Rough figures, taken from calculations and perturbed at random.

The value we adopt for the approximate r²SCAN unrelaxed work of adhesion of Zr3Mn on amorphous HfSiO4 (remark: a learned potential made the glass) is about 2.73 J m⁻².
When a Hf3W/Al2O3 gate stack (remark: a learned potential made the glass) is treated with approximate r²SCAN, the unrelaxed work of adhesion is 3.8 J m⁻².
Based on approximate r2SCAN+rVV10, the rigid work of separation for a RuAl (110) contact to 1L-GaS is estimated at about 1.07 J m⁻².
Our approximate r2SCAN+rVV10 estimate of the rigid work of separation for a Sc (10-10) contact to 1L-WS2 is about 1.91 J m⁻².
